ML-r²SCAN on a learned potential's paths predicts that interstitial S (S_i) diffusion in ordered Cd0.2Zn0.8S (R3m, no. 160) (path: the easiest) has a migration barrier of 0.41 eV.